These calculated values have been blurred a little, so none is exact

α-quartz SiO2, Mg–B defect pair (Mg_Si–B_Si) / approximate HSE (remark: the host may rearrange around B_Si–Mg_Si(+2); the host may rearrange around Mg_Si(+1); a lower state of Mg_Si(+1) may be missing) / binding energy (positive if they attract) (B_Si(+1) + Mg_Si(+1) → B_Si–Mg_Si(+2)) 1.84 eV
wurtzite GaN in #186, Mn–C defect pair (Mn_Ga–C_Ga) / approximate HSE / binding energy (positive if they attract) (C_Ga(+1) + Mn_Ga(0) → C_Ga–Mn_Ga(+1)) 0.42 eV
orthorhombic HfO2 in #29, O–Si defect pair (O_i–Si_Hf) / approximate HSE (remark: the host may rearrange around O_i(+2)) / binding energy (positive if they attract) (Si_Hf(0) + O_i(+2) → Si_Hf–O_i(+2)) 1.38 eV
hexagonal BN, O–B defect pair (O_N–B_N) / approximate HSE / binding energy (positive if they attract) (B_N(-2) + O_N(+1) → B_N–O_N(-1)) 1.65 eV
HfZrO4 in Pc, Al on Zr's site next to Mg on Hf's site, an ordered alloy / approximate HSE (remark: the host may rearrange around Al_Zr–Mg_Hf(-1); Al_Zr–Mg_Hf can rearrange into a lower defect) / binding energy (positive if they attract) (Al_Zr(0) + Mg_Hf(-1) → Al_Zr–Mg_Hf(-1)) 1.16 eV